Estimated by a model fitted to DFT

| compound | space group | system | method | result |
|---|---|---|---|---|
| zinc-blende gallium phosphide | - | Be substituting for Ga paired with Si substituting for P (BeGa–SiP) | ML-predicted HSE06 hybrid DFT | E_bind for n-type limit, E_F = E_c (isolated defects minus complex) -0.53 eV |
| anatase titanium dioxide | No. 141 | Sn substituting for Ti paired with F in an interstitial position (Sn_Ti–Fᵢ) | ML-HSE06 hybrid DFT | E_bind for Sn_Ti⁰ + Fᵢ⁰ -> (Sn_Ti–Fᵢ)⁰ (isolated defects minus complex) -0.01 eV |
| monoclinic hafnium oxide | - | Li in an interstitial position paired with an O interstitial (Liᵢ–Oᵢ) | ML-HSE06 hybrid DFT | E_bind for Liᵢ⁺ + Oᵢ⁺ -> (Liᵢ–Oᵢ)²⁺ (isolated defects minus complex) -0.06 eV |
| 4H-silicon carbide | No. 186 | Pd substituting for C paired with a Si-on-C antisite defect (PdC–SiC) | surrogate HSE06 hybrid DFT | E_bind for neutral pair from neutral constituents (isolated defects minus complex) 0.41 eV |
| MgO | Fm-3m | F on O's site next to interstitial Mn | surrogate HSE06 hybrid DFT | E_bind for F_O⁺ + Mnᵢ⁺ -> (F_O–Mnᵢ)²⁺ (isolated defects minus complex) -0.3 eV |
| monoclinic ordered Hf₀.₅Zr₀.₅O₂ | No. 7 | P substituting for O paired with Zn substituting for Zr (PO–ZnZr), an ordered alloy | ML-HSE06 hybrid DFT | E_bind for P_O³⁺ + Zn_Zr²⁻ -> (P_O–Zn_Zr)⁺ (isolated defects minus complex) 2.85 eV |
| alpha-alumina | No. 167 | Zr substituting for Al paired with Mn in an interstitial position (Zr_Al–Mnᵢ) | ML-HSE06 hybrid DFT | E_bind for Zr_Al⁺ + Mnᵢ⁴⁺ -> (Zr_Al–Mnᵢ)⁵⁺ (isolated defects minus complex) -1.53 eV |
| cubic BN (boron nitride) | No. 216 | Mg substituting for B paired with Co in an interstitial position (Mg_B–Coᵢ) | ML-estimated HSE06 hybrid DFT | E_bind for Mg_B⁻ + Coᵢ⁰ -> (Mg_B–Coᵢ)⁻ (isolated defects minus complex) 0.83 eV |
| wurtzite GaN | P63mc | Cl on N's site next to Mg on Ga's site | ML-predicted HSE06 hybrid DFT | E_bind for neutral pair from neutral constituents (isolated defects minus complex) 4.14 eV |
| 2H-molybdenum disulfide | No. 194 | Y substituting for Mo paired with a Mo vacancy defect (YMo–VMo) | ML-estimated HSE06 hybrid DFT | E_bind for Y_Mo⁻ + Vac_Mo⁰ + h⁺ -> (Y_Mo–Vac_Mo)⁰ (isolated defects minus complex) 1.59 eV |
| monoclinic zirconia | - | Sr substituting for Zr paired with an O interstitial (Sr_Zr–Oᵢ) | ML-estimated HSE06 hybrid DFT | E_bind for neutral pair from neutral constituents (isolated defects minus complex) 1.5 eV |